Surrogate-model predictions

With estimated HSE06, we obtain for substitutional Fe on the Al sublattice next to O at a N site in w-AlN a binding energy at E_F = mid-gap of 0.6 eV. Calculations on Cu on the Hf sublattice immediately neighbouring a single Ti atom replacing Hf in monoclinic HfO2 (P21/c) with estimated HSE06 yield a charge-neutral pair binding energy of 0.31 eV.